Machine-learning estimates, not calculations

Within ML-predicted HSE06, a nearest-neighbor pair of Te on the Ge site and Bi in place of one Ge atom in diamond-cubic Ge is found to have a fixed-charge binding energy for Bi_Ge(+1) + Te_Ge(+2) → Bi_Ge–Te_Ge(+3) of -0.69 eV.

Within ML-predicted HSE06, the Li_Be-Sc_Be pair in bromellite (BeO) is found to have a binding energy of the complex formed via Li_Be(-1) + Sc_Be(+1) → Li_Be–Sc_Be(0) of 0.71 eV.

The Hf_La substitutional defect in the first coordination shell of a single C atom replacing O in rhombohedral LaAlO3 was studied in estimated HSE06, where its energy gain upon C_O(-2) + Hf_La(0) → C_O–Hf_La(-2) equals 0.51 eV.

Within estimated HSE06, In on the C site paired with an extra, interstitial O atom in 4H-SiC is found to have a binding energy with pair and constituents neutral of 0.89 eV.

The nearest-neighbour configuration of an empty B lattice site and the K interstitial in h-BN in P63/mmc was studied in surrogate HSE06, where its binding energy when E_F lies at the conduction band's bottom equals 5.3 eV.

As on O's site next to As on O's site in alpha-Al2O3 was studied in ML-estimated HSE06, where its binding energy of the neutral pair equals 2.07 eV.

Within estimated HSE06, F on the C sublattice and the Mn_i defect side by side in diamond (remark: shallow levels aren't counted) is found to have a 0/-1 thermodynamic level (from VBM) of 4.01 eV.

As on Hf's site next to P on Si's site in hafnon, HfSiO4 was studied in ML-HSE06 (remark: shallow levels aren't counted), where its +2/0 ionization level above the VBM equals 3.26 eV.

The Al_Mg-Mg_O complex in MgO in Fm-3m was studied in estimated HSE06 (remark: shallow levels aren't counted), where its energy of the +5/+3 transition below the conduction band bottom equals 4.37 eV.

Within estimated HSE06, an As atom occupying a Hf site next to Si substituting for Hf in HfZrO4 in Pc (an ordered alloy) is found to have an energy lowering upon pairing, As_Hf(-1) + Si_Hf(0) → As_Hf–Si_Hf(-1) of 0.58 eV.

Within estimated HSE06, an As_Al substitution next to Cl on the N site in wurtzite AlN is found to have a binding energy with the Fermi level at the conduction band's bottom of 2.75 eV.

Within ML-estimated HSE06, the first-neighbour pair formed by a vacant Si site and Li occupying one Si site in zircon, ZrSiO4 is found to have a binding energy (positive if they attract) (Fermi level at mid-gap) of -1.06 eV.

Within ML-predicted HSE06, the nearest-neighbour configuration of the La_Hf substitutional defect and Ba substituting for Hf in m-HfO2 is found to have a neutral binding energy of 0.7 eV.

N_int [-1] in ZnO in P63mc (wurtzite) was studied in ML-r2SCAN, where its activation energy for migration equals 1.35 eV.

Within surrogate HSE06, a carbon atom occupying an oxygen site next to a vacant oxygen site in rutile GeO2 in P42/mnm is found to have an equilibrium binding energy at mid-gap of 1.23 eV.

Within ML-predicted r2SCAN meta-GGA, vanadium migration by the interstitial mechanism in GaAs in F-43m (zinc-blende, charge +1) is found to have a migration barrier of 0.9 eV.

A Li_i interstitial beside interstitial Cr in diamond cubic Si in Fd-3m was studied in ML-predicted HSE06 (remark: shallow levels aren't counted), where its E(+2/+1) − E_VBM equals 0.63 eV.

Within ML-estimated HSE06, the P_O-H_i pair in C-type Y2O3 (remark: shallow levels aren't counted) is found to have a E_C − ε(+8/+6) of 5.17 eV.

Nitrogen replacing a silicon atom beside a carbon atom occupying a silicon site in zinc-blende SiGe (an ordered alloy) was studied in estimated HSE06 (remark: shallow levels aren't counted), where its (0/-1) level measured from the valence band maximum equals 0.73 eV.

A complex of boron at a silicon site and yttrium on the silicon site in orthorhombic Si2N2O was studied in ML-HSE06, where its binding energy (positive if they attract) (B_Si(0) + Y_Si(+1) → B_Si–Y_Si(+1)) equals 1.41 eV.

The first-neighbour pair formed by one Al atom in place of a host In atom and an extra Co atom between lattice sites in cubic In2O3 was studied in estimated HSE06 (remark: shallow levels aren't counted), where its position of the +3/+2 level above the VBM equals 0.88 eV.

Within ML-r2SCAN, Y_i, q = +3 in zinc-blende BAs is found to have a diffusion barrier of 2.51 eV.

Within ML-hybrid DFT (HSE06), B on Si's site next to interstitial vanadium (V, which isn't a vacancy) in α-quartz SiO2 in P3221 (remark: shallow levels aren't counted) is found to have a (2+/+) charge transition level below the CBM of 7.51 eV.

Within surrogate HSE06, the nearest-neighbour configuration of one Ta atom in place of a host Zr atom and the Ta-on-Zr substitution in baddeleyite (ZrO2) (remark: shallow levels aren't counted) is found to have a ε(+1/0) − E_V of 4.52 eV.